| compound | space group | functional | RI at 589 nm (along c) |
|---|---|---|---|
| CuGa3O5 | P21/m | ML-r2SCAN shifted to the HSE06 gap | 2.01 |
| AcK7Sb2Sc4Te14 | P-1, No. 2 | ML-r2SCAN+rVV10 shifted to the HSE06 gap | 3.19 |
| Al4BiO12Sc3 | R32, No. 155 | ML-r2SCAN shifted to the HSE06 gap + SOC | 2.10 |
| CsSb2Se7Y | C2, No. 5 | ML-r2SCAN+rVV10 shifted to the HSE06 gap | 3.08 |
| Np3Al2Cd5Cl26 | P21/c | ML-r2SCAN+rVV10 shifted to the HSE06 gap | 1.77 |
| F6SnSr | R-3, No. 148 | ML-r2SCAN+U shifted to the HSE06 gap | 1.40 |
| H18MnPd3Rb6 | R-3, No. 148 | ML-r2SCAN shifted to the HSE06 gap | 1.97 |
| CuNaNp2Se5 | P-1, No. 2 | ML-r2SCAN shifted to the HSE06 gap | 2.91 |
| CaO6Sn2Sr | Pmc2_1, No. 26 | ML-r2SCAN shifted to the HSE06 gap | 1.96 |
| HO10V4 | Aem2, No. 39 | ML-r2SCAN shifted to the HSE06 gap | 2.34 |
| GdI2Se2Y | Pmm2, No. 25 | ML-r2SCAN+rVV10 shifted to the HSE06 gap | 2.34 |
| PbPuRb2S4 | P2/m, No. 10 | ML-r2SCAN+rVV10 shifted to the HSE06 gap | 2.39 |